Estimates, from a fitted model

# ML-estimated volume per atom [Å³]; ML-estimated hardness [GPa]
TmI₂ = 36 1.04
MgGaCu₄ = 13.4 6.4
InPdW₂O₈ = 11.9 7.5
KCu3F7 = 13.0 2.56
CaYSi₄N₇ (P6₃mc) = 11.3 17.6
K2Ce2TiGeAl2O12 = 13.6 8.1
NaSeO₂F = 14.5 1.55
Cd₀.₂₉Zn₀.₇₁O = 13.0 4.17